Machine-learning estimates, not calculations

a film of L21 Co$_{2}$MnAl(100) on cubic BaSe(100) was studied in ML-r2SCAN+rVV10 (remark: this method failed a lab check: work of separation), where its work of separation equals 1.1 J/m².
a film of tetragonal Sr$_{3}$Ti$_{2}$O$_{7}$(001) on monoclinic Te$_{2}$O$_{5}$(001) was studied in ML-r2SCAN+rVV10, where its work of separation equals 0.5 J/m².
a film of tetragonal InGaP$_{2}$(112) [zincblende (110)] on tetragonal CuGaSe$_{2}$(110) was studied in ML-r2SCAN+rVV10, where its work of separation equals 1.5 J/m².
a film of hexagonal Sm(0001) on cubic Cu$_{3}$Au(110) was studied in ML-r2SCAN+rVV10, where its work of separation equals 3.2 J/m².